## Co(0001)–K-terminated KMgF3(001) (cubic perovskite type) interface
ML-r2SCAN+rVV10 results
remark: this method failed a lab check
work of separation: 0.3 J/m²